Surrogate-model predictions

2H-MoS2, nearest-neighbor pair of yttrium on the molybdenum site and tin at a molybdenum site by ML-estimated HSE06 -> binding energy of the pair in charge state -3 -0.44 eV
W (space group Im-3m), La_W bound to a nearest-neighbour W vacancy, bcc by ML-r2SCAN -> hopping barrier for long-range diffusion 2.25 eV
rutile GeO2 (space group P42/mnm), Mo on Ge's site next to a vacancy of Ge by surrogate HSE06 (remark: shallow levels aren't counted) -> -1/-2 ionization level above the VBM 1.51 eV
silicon, vanadium in an interstitial position next to Na in an interstitial position by ML-predicted HSE06 -> association energy (Naᵢ⁺¹ + vanadiumᵢ⁺¹ → (Naᵢ-vanadiumᵢ)⁺², > 0 is attractive) -0.06 eV
wurtzite ZnO (space group P63mc), nearest-neighbour pair of an interstitial F atom and N at an interstitial site by ML-HSE06 -> energy lowering upon pairing, F_i(0) + N_i(+1) → F_i–N_i(+1) 1.72 eV
hafnon, HfSiO4, O_Hf-Si_Hf complex by estimated HSE06 -> binding energy (positive if they attract) (O_Hf(0) + Si_Hf(0) → O_Hf–Si_Hf(0)) 0.95 eV
tungstenite (WS2) (space group P63/mmc), molybdenum in place of one tungsten atom beside gallium substituting for tungsten by ML-predicted HSE06 (remark: shallow levels aren't counted) -> ε(-1/-2) measured down from the conduction band edge 0.94 eV
germanium, N replacing a Ge atom next to a F interstitial by ML-HSE06 -> fixed-charge binding energy for N_Ge(+1) + F_i(-1) → N_Ge–F_i(0) 1.13 eV
zinc-blende ZnSe, extra Cl atom between lattice sites and Be on the Zn sublattice on neighbouring sites by ML-predicted HSE06 (remark: shallow levels aren't counted) -> +1/0 level relative to the VBM 0.7 eV
rutile TiO2, Cu_Ti-Zr_Ti complex by ML-HSE06 -> binding energy (positive if they attract) (between neutral defects) 0.04 eV
monoclinic HfO2, Mo on Hf's site next to Sc on Hf's site by ML-HSE06 -> charge-conserving binding energy for Mo_Hf(-1) + Sc_Hf(-1) → Mo_Hf–Sc_Hf(-2) -0.19 eV
Al2O3 (space group R-3c), Cr_i(+2), corundum by ML-r2SCAN -> energy barrier for diffusion (excluding formation) 3.93 eV
zinc-blende InP, Mg on In's site next to interstitial Cr by surrogate HSE06 -> binding energy of the pair in charge state +1 0.91 eV
wurtzite AlN, Nb_Al-Ti_Al pair by ML-HSE06 (remark: shallow levels aren't counted) -> transition level above valence band (-1/-2) 5.57 eV
HfZrO4 (space group Pc), Mn_Hf-N_O pair, an ordered alloy by ML-HSE06 (remark: shallow levels aren't counted) -> 0/-1 charge-state transition energy above the VBM 2.39 eV
silicon carbide (space group #216), vanadium–vacancy pair moving on the Si sublattice, 3C, singly positive by surrogate r2SCAN -> migration barrier 5.88 eV